{"compound": "amorphous SiO₂/HfO₂ interface modified by an oxide layer of 75 at.% Pr and 25 at.% Ca on a cation basis", "method": "ML-DFT-r2SCAN", "remark": "a learned potential made the glass; this method failed a lab check; the HfO2 is largely crystalline", "threshold shift [V]": -0.716}
{"compound": "amorphous SiO₂/HfO₂ interface modified by an oxide layer of 75 at.% Nd and 25 at.% Li on a cation basis", "method": "ML-DFT-r2SCAN", "remark": "a learned potential made the glass; this method failed a lab check; the HfO2 is largely crystalline", "threshold shift [V]": -0.692}
{"compound": "amorphous SiO₂/HfO₂ interface modified by an oxide layer of 75 at.% Rb and 25 at.% Sr on a cation basis", "method": "ML-DFT-r2SCAN", "remark": "a learned potential made the glass; this method failed a lab check; the HfO2 is largely crystalline", "threshold shift [V]": -2.014}
{"compound": "amorphous SiO₂/HfO₂ interface modified by an oxide layer of 75 at.% Ac and 25 at.% W on a cation basis", "method": "ML-DFT-r2SCAN", "remark": "a learned potential made the glass; this method failed a lab check; the HfO2 is largely crystalline", "threshold shift [V]": -0.513}
{"compound": "amorphous SiO₂/HfO₂ interface modified by an oxide layer of 50 at.% Nb and 50 at.% Ti on a cation basis", "method": "ML-DFT-r2SCAN", "remark": "a learned potential made the glass; this method failed a lab check; the HfO2 is largely crystalline", "threshold shift [V]": -0.164}
{"compound": "amorphous SiO₂/HfO₂ interface modified by an oxide layer of 50 at.% Ba and 50 at.% Tm on a cation basis", "method": "ML-DFT-r2SCAN", "remark": "a learned potential made the glass; this method failed a lab check; the HfO2 is largely crystalline", "threshold shift [V]": -0.888}
{"compound": "amorphous SiO₂/HfO₂ gate stack with ScO_x dipole layer", "method": "ML-DFT-r2SCAN", "remark": "a learned potential made the glass; this method failed a lab check; the HfO2 is largely crystalline", "threshold shift [V]": -0.118}
{"compound": "amorphous SiO₂/HfO₂ interface modified by an oxide layer of 75 at.% Pr and 25 at.% Sm on a cation basis", "method": "ML-DFT-r2SCAN", "remark": "a learned potential made the glass; this method failed a lab check; the HfO2 is largely crystalline", "threshold shift [V]": -0.589}